Learned estimates of DFT results for known or invented materials

With ML-DFT (r2SCAN), we obtain for TiNiIrGe in F-43m an estimated bandgap of 0.00 eV.
Calculations on Au3Ge in I4/mmm with ML-DFT (r2SCAN) yield an estimated bandgap of 0.00 eV.
Calculations on RbTaPPb4W2O15 in Pc with ML-DFT (r2SCAN) yield an estimated bandgap of 1.41 eV.
With ML-DFT (r2SCAN), we obtain for Hf3V4Ru15W8 in P-3m1 an estimated bandgap of 0.00 eV.